README: all listed values are machine-learned estimates of what the stated method would give and should not be cited as calculations or measurements. Some random noise has been added.

Q: What is the ML-estimated HSE06 total neutral-cluster binding energy for the S2C2V complex in Ge? A: about 4.9 eV.
ML-estimated HSE06 puts the trapping energy (energy released when the neutral cluster binds one more neutral interstitial) for interstitial Pt trapped by the vacancy-centred SnV cluster in silicon at 4.3 eV.
At the ML-estimated HSE06 level, the neutral-pair binding energy (positive when the pair is more stable than its separate neutral parts) for interstitial Zr paired with Br at a site normally held by Ge at nearest-neighbour distance in SiGe is about 2.6 eV.
Q: What is the ML-estimated HSE06 binding energy of the added interstitial for the defect in Si (Fd-3m) made by adding one Zr atom in an interstitial position to a vacancy decorated with three B on adjacent substitutional sites (remark: all defects neutral)? A: about 4.7 eV.
